Formula, Symmetry, System, Method, E_vac − E_F [eV]
MnCo5, P-3m1, (0001) surface, ML-DFT-PBEsol, 4.89